Approximate values from a learned model (not first-principles results).

formula	space group	case	method	remark	result
monoclinic Ti-Pd-Al compound Ti2Pd3Al2	C2/m	-	ML-r2SCAN	-	plasma frequency ω_p 2.6 eV
monoclinic KVO4 (potassium vanadium oxide)	P21/c	-	ML-r2SCAN+rVV10	-	m_h* 12 m_e
hexagonal zirconium (Zr)	P63/mmc	isolated Zn solute atom	ML-r2SCAN	-	enthalpy of dissolution of the solute from its elemental form -0.1 eV
W(110)–BiOCl monolayer interface	-	-	ML-r2SCAN+rVV10 with HSE06 band edges	this method failed a lab check	E_c − E_F at the interface -0.4 eV
triclinic Ba7O5(O2)2	P-1	-	ML-r2SCAN	-	static dielectric constant κ 34
CsBaAsS3	P21/c	-	ML-r2SCAN+rVV10	-	formation energy -1.4 eV/atom
loellingite FeAs2(001)/rhombohedral Sb2Te3(0001) interface	-	-	ML-r2SCAN+rVV10 with HSE06 band edges	-	band offset VBM(FeAs2) − VBM(Sb2Te3) -0.3 eV
PtSn on AlN(0001)	-	-	ML-r2SCAN	-	interface energy 2.2 J/m2
cubic cesium hydride (CsH)	Fm-3m	Cu_i, in the growth that favours it most	ML-r2SCAN+rVV10 with HSE06 band edges	further charges may be stable	formation energy with the Fermi level at midgap 0.7 eV
β-Al0.5In0.5GaO3/β-Al0.25In0.25Ga1.5O3 heterostructure on a (001) β-Al0.5Ga1.5O3 substrate	-	-	an ML model of a dielectric-dependent hybrid with spin–orbit coupling	this method failed a lab check	band offset VBM(β-Al0.5In0.5GaO3) − VBM(β-Al0.25In0.25Ga1.5O3) 0.2 eV
amorphous Ag4Se96 (at.%)	-	-	ML-r2SCAN with HSE06's shift	a learned potential made the glass; this method failed a lab check	estimated band gap energy by the Tauc method 1.2 eV
tetragonal Nb2Co2InSb (niobium cobalt indium antimonide)	P-4m2	-	ML-GW (G0W0 from r2SCAN)	-	estimated E_gap 0.7 eV
orthorhombic NiSi(111)/cubic NaF(100) contact	-	-	ML-r2SCAN+rVV10 with HSE06 band edges	this method failed a lab check	E_c − E_F at the interface 3.1 eV
triclinic Fe-Rh-Zn compound Fe5RhZn2	P1	-	ML-r2SCAN	-	plasma frequency ω_p 4.5 eV
orthorhombic CaNb2Pd4As4 (calcium niobium palladium arsenide)	Pmmm	-	ML-r2SCAN	-	formation energy -0.7 eV/atom
amorphous (La2O3)0.318(SiO2)0.485(Al2O3)0.197	-	-	an ML model of a learned potential	-	dens. 4.4 g/cm^3
In2Sn4O11	C2/c	at 300 K	ML-r2SCAN	-	κ_lat without phonon-isotope scattering 4 W m⁻¹ K⁻¹
orthorhombic diniobium carbide (Nb2C)	Pbcn	-	ML-r2SCAN	-	plasma frequency ω_p 2.7 eV
cubic Rh3Co3Si4 (rhodium cobalt silicide)	Im-3m	(110) surface plane	ML-r2SCAN	-	work function 4.9 eV
amorphous Hf46Te29Si25 oxide	-	-	ML-r2SCAN	a learned potential made the glass	static dielectric constant 13
tetragonal SrMnCuGe2 (strontium manganese copper germanide)	I-4m2	(112) surface plane	ML-PBEsol	-	work function 3.9 eV
amorphous Si81Pu19 oxynitride with 40% N	-	-	an ML model of a learned potential	-	dens. 3.4 g/cm^3
hexagonal LiMg2RuH7 (lithium magnesium ruthenium hydride)	P63/mmc	-	ML-r2SCAN+rVV10	-	directionally averaged lattice thermal conductivity κ_l at room temperature for a monoisotopic composition (Peierls–Boltzmann equation, r2SCAN) 6 W m⁻¹ K⁻¹
YAl0.25In0.75O3/NaSbO3 on Sr0.5Pb0.5TiO3(001)	-	-	an ML model of a dielectric-dependent hybrid with spin–orbit coupling	this method failed a lab check	band offset CBM(NaSbO3) − CBM(YAl0.25In0.75O3) -3.0 eV